{"compound": "Ba2CeMoSe6", "space_group": "I4/m", "method": "ML-r²SCAN+U", "effective hole mass parallel to the ab plane [m₀]": 1.70}
{"compound": "rhombohedral Fr2BaP2O6", "space_group": "R-3m, No. 166", "method": "ML-r²SCAN", "effective hole mass parallel to the ab plane [m₀]": 2.38}
{"compound": "tetragonal AmMgNpO6", "space_group": "I-4c2, No. 120", "method": "ML-r²SCAN+U", "effective hole mass parallel to the ab plane [m₀]": 4.2}
{"compound": "Zn3B2Cr12S24", "space_group": "I-4m2", "method": "ML-r²SCAN", "effective hole mass parallel to the ab plane [m₀]": 4.9}